Estimates, from a fitted model

For each compound: ML-estimated a lattice parameter [nm]; ML-estimated mean atomic volume [Å³]; ML-estimated volume modulus [gigapascals]; ML-estimated Debye temperature Θ_D [K]; ML-estimated thermal conductivity κ [W/(m K)]
SrTi4(CoO4)3 (Im-3, #204) | 0.643, 10.43, 200, 610, 2.63
Fd-3m Ag1.75Li0.25WO4 | 0.970, 13.95, 68, 190, 0.80
I4/mcm BaNd2SrSe5 | 0.891, 28.8, 51, 220, 0.83
TiSiN3 (P4/nmm, #129) | 0.5949, 10.73, 172, 740, 13.9
Fd-3m Zn2Ti4O | 1.005, 14.08, 153, 430, 4.99
C6CdFe2GeN6 (Fm-3m, #225) | 0.879, 17.87, 43.9, 300, 3.51
LaMnCd (P-62m, #189) | 0.780, 24.9, 48.9, 180, 3.26
Fe4Rh (P63/mmc, #194) | 0.4360, 12.61, 159, 390, 38.4
P63mc BaYbSi2Ga2O2N5 | 0.5963, 12.83, 145, 500, 5.5
LuPd2 (Fd-3m, #227) | 0.785, 17.64, 143, 240, 22.8
In6Au5O15F3 (P63/m, #176) | 0.795, 13.30, 117, 280, 3.84